Output of a DFT surrogate for materials that may not exist (not simulated directly):

At the ML-r2SCAN level, Hf4B2AsS (Pmma) shows a cohesive energy (E_coh) of 6.65 eV/atom.

According to ML-r2SCAN, orthorhombic HfSnSb (Fddd, No. 70) has a largest principal value of ω_p of 4.50 eV.

At the ML-r2SCAN+rVV10 level, tetragonal KSnI₂Br (P4/mmm, No. 123) shows an electron effective mass in the ab plane of 0.181 m_0.

According to ML-r2SCAN, trigonal CaHfZn₂Sn₂Ru (P-3m1, No. 164) has a reflectance at a wavelength of 550 nm of 49.5 %.